Machine-learning estimates, not calculations

With ML-predicted r2SCAN+rVV10, we obtain for a film of fcc Cu(111) on cubic CuCl(110) (remark: this method failed a lab check: work of separation) an ideal work of separation (W_sep) of 1.19 J/m^2.
Calculations on a film of CsCl-type YbIn(100) on cubic LuRh₂(111) with ML-predicted r2SCAN+rVV10 yield an ideal work of separation (W_sep) of 3.26 J/m^2.
With ML-predicted r2SCAN+rVV10, we obtain for a film of cubic Fe(100) on orthorhombic Zn₂SnO₄(101) [spinel (111)] (remark: this method failed a lab check: work of separation) an ideal work of separation (W_sep) of 1.62 J/m^2.
Calculations on Pm-3m SrHg(110) on F-43m BeTe(110) with ML-predicted r2SCAN+rVV10 (remark: this method failed a lab check: work of separation) yield an ideal work of separation (W_sep) of 0.87 J/m^2.
Calculations on a film of L12 HfIr₃(100) on fcc Pd(110) with ML-predicted r2SCAN+rVV10 yield an ideal work of separation (W_sep) of 4.8 J/m^2.
Calculations on a film of α-Ti₃SiC₂(101̄2) on hexagonal Ti(101̄0) with ML-predicted r2SCAN+rVV10 yield an ideal work of separation (W_sep) of 4.49 J/m^2.
Calculations on a film of hexagonal C(0001) on bcc Ta(100) with ML-predicted r2SCAN+rVV10 yield an ideal work of separation (W_sep) of 1.5 J/m^2.
Calculations on a film of cubic V₃Si(100) on rhombohedral Ni₃S₂(101̄1) with ML-predicted r2SCAN+rVV10 yield an ideal work of separation (W_sep) of 3.39 J/m^2.
With ML-predicted r2SCAN+rVV10, we obtain for a film of rhombohedral PdCoO₂(0001) on hexagonal CaAgAs(0001) (remark: this method failed a lab check: work of separation) an ideal work of separation (W_sep) of 2.69 J/m^2.
With ML-predicted r2SCAN+rVV10, we obtain for R-3m PtTe(0001) on P63mc AlN(0001)B (remark: this method failed a lab check: work of separation) an ideal work of separation (W_sep) of 0.8 J/m^2.
With ML-predicted r2SCAN+rVV10, we obtain for I4/mcm Ir3Si(110) on Pm-3m TlCl(100) (remark: this method failed a lab check: work of separation) an ideal work of separation (W_sep) of 1.3 J/m^2.
Calculations on P63/mcm Y5Ge3(0001) on P63/mmc Zr(0001) with ML-predicted r2SCAN+rVV10 yield an ideal work of separation (W_sep) of 2.78 J/m^2.
With ML-predicted r2SCAN+rVV10, we obtain for a film of MAX-phase Ti₂AlN(0001) on C15 ZrW₂(111) an ideal work of separation (W_sep) of 5.33 J/m^2.
Calculations on a film of orthorhombic YSi(111) on orthorhombic Ag₂SiO₃(001) with ML-predicted r2SCAN+rVV10 (remark: this method failed a lab check: work of separation) yield an ideal work of separation (W_sep) of 2.32 J/m^2.
Calculations on a film of orthorhombic LaRh(010) on hexagonal Hf₅Ge₃(0001) with ML-predicted r2SCAN+rVV10 yield an ideal work of separation (W_sep) of 2.23 J/m^2.
Calculations on a film of trigonal Ac₂O₃(0001) on trigonal La₂O₃(0001) with ML-predicted r2SCAN+rVV10 yield an ideal work of separation (W_sep) of 1.88 J/m^2.
With ML-predicted r2SCAN+rVV10, we obtain for a film of kagome CoSn(0001) on α-Ti₃SiC₂(0001) an ideal work of separation (W_sep) of 4.72 J/m^2.
With ML-predicted r2SCAN+rVV10, we obtain for Pmc21 AlInN2(100) [wurtzite (11-20)] on P63mc ZnO(11-20) an ideal work of separation (W_sep) of 4.07 J/m^2.
Calculations on I-42d ZnGeAs2(101) on Cmc21 BaZnF4(010) with ML-predicted r2SCAN+rVV10 yield an ideal work of separation (W_sep) of 0.35 J/m^2.
Calculations on I4/mmm Ba4Sb2O(101) on Fm-3m CdF2(110) with ML-predicted r2SCAN+rVV10 yield an ideal work of separation (W_sep) of 1.3 J/m^2.
Calculations on a film of cubic LaMg(100) on CsCl-type PrCd(110) with ML-predicted r2SCAN+rVV10 yield an ideal work of separation (W_sep) of 1.63 J/m^2.
With ML-predicted r2SCAN+rVV10, we obtain for a film of tetragonal Ta₂Ni(211) on bcc K(111) an ideal work of separation (W_sep) of 1.13 J/m^2.
With ML-predicted r2SCAN+rVV10, we obtain for Pm-3m BaNbO3(100) on Pnnm CuSe2(101) an ideal work of separation (W_sep) of 1.93 J/m^2.
Calculations on a film of TiO₂(100) [P4₂/mnm] on cubic BaO(100) with ML-predicted r2SCAN+rVV10 yield an ideal work of separation (W_sep) of 0.46 J/m^2.
With ML-predicted r2SCAN+rVV10, we obtain for a film of hexagonal LaCu₂(101̄1) on trigonal SrZn₂As₂(0001) (remark: this method failed a lab check: work of separation) an ideal work of separation (W_sep) of 1.72 J/m^2.
Calculations on a film of hexagonal V₂AlC(0001) on tetragonal CoGa₃(111) with ML-predicted r2SCAN+rVV10 yield an ideal work of separation (W_sep) of 4.09 J/m^2.
With ML-predicted r2SCAN+rVV10, we obtain for a film of orthorhombic InS(010) on tetragonal InGaP₂(100) [zincblende (110)] an ideal work of separation (W_sep) of 1.21 J/m^2.
With ML-predicted r2SCAN+rVV10, we obtain for a film of cubic LaH₂(110) on monoclinic Co₂Al₉(101) an ideal work of separation (W_sep) of 1.82 J/m^2.
With ML-predicted r2SCAN+rVV10, we obtain for a film of NiAl(110) on NaTaO₃(001) (orthorhombic perovskite type) (remark: this method failed a lab check: a work of adhesion's change between two substrates) a separation work of 1.06 J/m^2.
With ML-predicted r2SCAN+rVV10, we obtain for a film of orthorhombic SrSn(010) on trigonal Sb₂Te(0001) an ideal work of separation (W_sep) of 0.78 J/m^2.
With ML-predicted r2SCAN+rVV10, we obtain for a film of tetragonal Ti₅Si₄(001) on cubic Rb₂S(111) (remark: this method failed a lab check: work of separation) an ideal work of separation (W_sep) of 0.92 J/m^2.
With ML-predicted r2SCAN+rVV10, we obtain for a film of cubic PtAl(110) on hexagonal ZrNi₃(101̄1) an ideal work of separation (W_sep) of 3.74 J/m^2.